crystal  space group  case  method  remark  result
Lu$_{2}$ScBiS$_{6}$  R3  -  ML-r2SCAN meta-GGA  -  hole eff. mass 1.09 m₀
Li2CaNiS3  R3m  at 300 K  ML-r2SCAN meta-GGA  -  κ$_{lat}$ without phonon-isotope scattering 5.2 W/m-K
rhombohedral ZnTiO$_{3}$(0001)/rhombohedral Sb$_{2}$Te$_{3}$(0001) heterointerface  -  -  ML-r²SCAN+rVV10 with HSE06 band edges  -  VBM of ZnTiO$_{3}$ relative to Sb$_{2}$Te$_{3}$ -1.83 eV
Ga$_{3}$Si  Pm$\bar{3}$m  -  ML-r²SCAN+rVV10, quasi-harmonic to first order  -  direction-averaged linear expansion coefficient α$_{L}$(300 K) computed with the r2SCAN functional 25.8 ×10⁻⁶ K⁻¹
AlSi$_{8}$Bi  Imm2  (011) facet  ML-r²SCAN+rVV10  -  electron work function 4.61 eV
amorphous silicon-arsenic-sulfur (6 at.% Si, 33 at.% As and 61 at.% S)  -  -  ML-HSE06 hybrid DFT  a learned potential made the glass  predicted electronic band gap ignoring tail states 2.85 eV
amorphous Zn77Ga20In3 oxide  -  -  ML-r²SCAN+rVV10  a learned potential made the glass  formation energy per atom -1.65 eV/atom
Sc3Pt5B2  P4/mbm  (111) surface  ML-r2SCAN meta-GGA  -  electron work function 3.97 eV
Mg$_{4}$Sc$_{6}$Al$_{2}$Au$_{3}$  I$\bar{4}$2m  -  ML-r2SCAN meta-GGA  -  predicted E$_{g}$ 0.00 eV
MgTiO$_{3}$(10$\bar{1}$4) with a CuPd(110) overlayer  -  -  ML-r²SCAN+rVV10 with HSE06 band edges  -  n-type SBH 1.49 eV
TcNi$_{3}$  Fm$\bar{3}$m  (110) facet  ML-r2SCAN meta-GGA  -  *NH$_{3}$ adsorption energy ΔE from r2SCAN -1.11 eV
Ac$_{3}$B$_{3}$Sb$_{3}$O$_{14}$  P4$_{2}$/m  -  ML-r2SCAN meta-GGA  -  K$_{0}$ 93 GPa
cubic ZrIr$_{3}$(100) on top of rhombohedral B(01$\bar{1}$2), fit 2  -  -  ML-r²SCAN+rVV10 with HSE06 band edges  this method failed a lab check  n-type SBH 1.39 eV
1L-ZrNCl supported on MoSi$_{2}$(110)  -  -  ML-r²SCAN+rVV10  -  work of adhesion W$_{adh}$ for rigid separation 0.40 J m⁻²
NTi$_{3}$Pt$_{12}$  P4/mmm  -  ML-r2SCAN meta-GGA  -  plasma energy 2.66 eV
In$_{2}$GeS  I$\bar{4}$2d  -  ML-r²SCAN, quasi-harmonic to first order  -  direction-averaged linear expansion coefficient α$_{L}$(300 K) computed with the r2SCAN functional 7.0 ×10⁻⁶ K⁻¹